Output of a DFT surrogate (not simulated directly)

At the ML-r2SCAN meta-GGA level, In and Pt on each other's sites in LaPtIn in Pnma (charge: 0) shows an energy required to interchange two atoms on nearby lattice sites of 1.3 eV.
According to ML-r2SCAN meta-GGA, Ca and Si on each other's sites in Ca3Si2O7 in Ima2 (charge: 0) has an energy required to interchange two atoms on nearby lattice sites of 4.4 eV.
According to ML-r2SCAN meta-GGA, Si and Ru on each other's sites in Ta2RuSi in P42/n, No. 86 (charge: 0) has an energy required to interchange two atoms on nearby lattice sites of 1.9 eV.
At the ML-r2SCAN meta-GGA level, V and Ni on each other's sites in Sr3Ni6V2 in C2/m (charge: 0) shows an energy required to interchange two atoms on nearby lattice sites of 1.2 eV.
According to ML-r2SCAN+rVV10, In and Te on each other's sites in In(TeO3)Cl in P21/c, No. 14 (charge: 0) has an energy required to interchange two atoms on nearby lattice sites of 2.4 eV.
At the ML-r2SCAN meta-GGA level, Gd and Zn on each other's sites in Gd2ZnO4 in C2/m, No. 12 (charge: 0) shows an energy required to interchange two atoms on nearby lattice sites of 1.9 eV.
According to ML-r2SCAN meta-GGA, Sn and Cr on each other's sites in Cr5Sn22 in Fdd2, No. 43 (charge: 0) has an energy required to interchange two atoms on nearby lattice sites of 1.2 eV.
At the ML-r2SCAN meta-GGA level, Al and Pd on each other's sites in Sr2Pd2Al3 in C2/m (charge: 0) shows an energy required to interchange two atoms on nearby lattice sites of 1.0 eV.
At the ML-r2SCAN meta-GGA level, Ra and Hf on each other's sites in RaHfS3 in Pnma, No. 62 (charge: 0) shows an energy required to interchange two atoms on nearby lattice sites of 4.4 eV.
At the ML-r2SCAN+rVV10 level, Sb and Nb on each other's sites in ThZrNbSb in P21/m (charge: 0) shows an energy required to interchange two atoms on nearby lattice sites of 1.1 eV.
At the ML-r2SCAN meta-GGA level, Al and In on each other's sites in InAl2As3 in Cc, No. 9 (charge: 0) shows an energy required to interchange two atoms on nearby lattice sites of 0.0 eV.
According to ML-r2SCAN meta-GGA, Ca and In on each other's sites in Ca3InP3 in Pnma (charge: 0) has an energy required to interchange two atoms on nearby lattice sites of 1.4 eV.
According to ML-r2SCAN meta-GGA, Ge and Cr on each other's sites in GeCr3S6 in P63/mcm, No. 193 (charge: 0) has an energy required to interchange two atoms on nearby lattice sites of 1.5 eV.
At the ML-r2SCAN meta-GGA level, Ti and Pt on each other's sites in TiPt3 in I4/mmm (charge: 0) shows an energy required to interchange two atoms on nearby lattice sites of 1.7 eV.
At the ML-r2SCAN meta-GGA level, Mo and In on each other's sites in In6MoO12 in R-3, No. 148 (charge: 0) shows an energy required to interchange two atoms on nearby lattice sites of 1.2 eV.
According to ML-r2SCAN meta-GGA, Rh and Mn on each other's sites in Ca2MnRh3Ge4 in P-4m2, No. 115 (charge: 0) has an energy required to interchange two atoms on nearby lattice sites of -0.1 eV.
According to ML-r2SCAN meta-GGA, Ge and Zr on each other's sites in Zr3Ni4Ge in Pmmm, No. 47 (charge: 0) has an energy required to interchange two atoms on nearby lattice sites of 1.2 eV.
According to ML-r2SCAN meta-GGA, La and V on each other's sites in lanthanum vanadate in I41/amd, No. 141 (charge: 0) has an energy required to interchange two atoms on nearby lattice sites of 6.7 eV.
At the ML-r2SCAN meta-GGA level, Mg and Si on each other's sites in Mg2NiSi in P63/mmc, No. 194 (charge: 0) shows an energy required to interchange two atoms on nearby lattice sites of 1.6 eV.
According to ML-r2SCAN meta-GGA, Eu and In on each other's sites in Eu2HfMnIn2P2 in P-3m1 (charge: 0) has an energy required to interchange two atoms on nearby lattice sites of 2.2 eV.
According to ML-r2SCAN meta-GGA, Sn and Zr on each other's sites in Zr5Sn4 in P63/mcm, No. 193 (charge: 0) has an energy required to interchange two atoms on nearby lattice sites of 3.1 eV.
According to ML-r2SCAN meta-GGA, Y and Ca on each other's sites in CaYNO in R-3m, No. 166 (charge: 0) has an energy required to interchange two atoms on nearby lattice sites of 0.2 eV.
According to ML-r2SCAN meta-GGA, Rb and Mg on each other's sites in Rb2MgO2 in Ibam (charge: 0) has an energy required to interchange two atoms on nearby lattice sites of 2.9 eV.
According to ML-r2SCAN meta-GGA, Bi and Ca on each other's sites in Ca7Bi3O2 in I4/mmm, No. 139 (charge: 0) has an energy required to interchange two atoms on nearby lattice sites of 4.8 eV.